Rough figures, taken from calculations and perturbed at random

approximate HSE06 run on α-quartz SiO2 (P3221), P_Si substitutional defect immediately neighbouring substitutional P on the Si site (remark: the host may rearrange around P_Si–P_Si(0); the host may rearrange around P_Si–P_Si(-2)) finished: transition level above valence band (0/-2) = 7.21 eV